Sc3Co2AgRuW6C10 in P-42m | ML-r2SCAN meta-GGA | formation energy from the elements -0.20 eV/atom
Nd2Sr2O5 in R-3m | ML-r2SCAN meta-GGA (remark: 4f levels left out) | predicted E_gap 3.98 eV